Approximate values from a learned model for real and hypothetical materials (not calculations).

ML-r2SCAN+rVV10 with HSE06 band edges run on Pt(111) on K-ended KMgF3(001) (cubic perovskite structure) finished: n-type Schottky barrier height = 6.27 eV
ML-r2SCAN+rVV10 with HSE06 band edges run on Si3N4(10−10) (β-silicon nitride type) covered by Ir(111) finished: n-type Schottky barrier height = 3.98 eV
ML-r2SCAN+rVV10 with HSE06 band edges run on RuAl(110) on SnO2-ended BaSnO3(001) (cubic perovskite structure) finished: n-type Schottky barrier height = -0.26 eV
ML-r2SCAN+rVV10 with HSE06 band edges run on Ca-terminated orthorhombic perovskite-type CaSnO3(010) covered by Ru(0001) finished: n-type Schottky barrier height = 0.60 eV
ML-r2SCAN+rVV10 with HSE06 band edges run on SnO2-terminated cubic perovskite-type BaSnO3(001) covered by Mo(110) finished: n-type Schottky barrier height = -0.57 eV
ML-r2SCAN+rVV10 with HSE06 band edges run on sinoite-type Si2N2O(010) covered by CuZn(110) finished: n-type Schottky barrier height = 4.20 eV
ML-r2SCAN+rVV10 with HSE06 band edges run on rutile-type SnO2(100) covered by Pt(001) finished: n-type Schottky barrier height = 0.15 eV
ML-r2SCAN+rVV10 with HSE06 band edges run on orthorhombic perovskite-type YAlO3(100) covered by Cu3Au(111) finished: n-type Schottky barrier height = 3.48 eV
ML-r2SCAN+rVV10 with HSE06 band edges run on In2O3(0001) (corundum type) covered by Ce(001) finished: n-type Schottky barrier height = -0.74 eV
ML-r2SCAN+rVV10 with HSE06 band edges run on Fe(110) on CaZrO3(001) (orthorhombic perovskite structure) finished: n-type Schottky barrier height = 1.44 eV
ML-r2SCAN+rVV10 with HSE06 band edges run on CuZn(110) on LaScO3(010) (orthorhombic perovskite structure) finished: n-type Schottky barrier height = 3.01 eV
ML-r2SCAN+rVV10 with HSE06 band edges run on rhombohedral perovskite-type LaAlO3(10−14) covered by La(001) finished: n-type Schottky barrier height = 0.81 eV